Ag2SnTe3 (space group Cmc21), (010) surface | ML-r2SCAN+rVV10 | ionization potential: 5.12 eV
silver metavanadate (AgVO3) (space group #167), (10-14) facet | ML-r2SCAN+U+rVV10 | ionization potential: 6.70 eV
Cu4Ga3AlSe8 (space group P-4), (111) surface | ML-r2SCAN+rVV10 | ionization potential: 5.21 eV
NpO2F (space group #9), (010) facet | ML-r2SCAN+rVV10 | ionization potential: 6.40 eV